Surrogate-model predictions

corundum (Al2O3), nearest-neighbour configuration of substitutional C on the O site and an interstitial Cu atom
functional: ML-estimated HSE06
binding energy for C_O(0) + Cu_i(+1) → C_O–Cu_i(+1): 1.6 eV

3C-SiC, Be atom at an interstitial site beside a Pt_Si substitution
functional: ML-predicted HSE06
binding energy with the Fermi level at mid-gap: 2.21 eV

o-HfO2 (space group Pca21), one Mn atom in an interstitial position and the Mo_Hf substitutional defect side by side
functional: estimated HSE06
complex binding energy for total charge +7: -1.53 eV

wurtzite GaN, Mn on Ga's site next to interstitial Cr
functional: ML-predicted HSE06
binding energy when E_F lies at the conduction band's bottom: 1.08 eV